Estimates, from a fitted model

Columns: ML-estimated atomic volume Ω [Å^3]; ML-estimated melting point [K]; ML-estimated room-temperature thermal conductivity [W/(m K)]
Al$_4$Sb$_6$Rh$_7$, 17.5, 1500, 14.2
Sr$_6$Ti$_2$Cu$_3$Cl$_6$O$_{10}$, 16.3, 1500, 1.92
Sr$_3$NaS$_2$O$_9$, 13.4, 1500, 1.36
LiGeAsS4, 22, 770, 1.45
Cs2MgFeC6N6, 17.9, 860, 1.68
K$_4$CuMo$_3$O$_{12}$, 16.1, 1100, 1.64
CoHg(TeCN)$_4$, 24, 580, 1.61
RbNd$_2$AgSe$_4$, 28, 1400, 1.10
Fe$_2$Se$_2$H$_6$WO$_{13}$, 11.1, 740, 1.78
B$_2$GdK$_3$O$_6$, 14.8, 1500, 1.77
monoclinic GaScBr$_6$ [P2$_1$/c], 31, 600, 0.93
CeMoIO4, 18.3, 1400, 2.19
As$_{0.2}$Nb$_{1.8}$Pd, 16.5, 1700, 8.5
Ca$_2$Co$_{0.94}$Ni$_{0.06}$O$_3$, 12.8, 1900, 3.86
Y$_2$PS, 22, 2500, 30.9
Sm$_2$GeLa$_2$O$_8$, 14.7, 2100, 1.71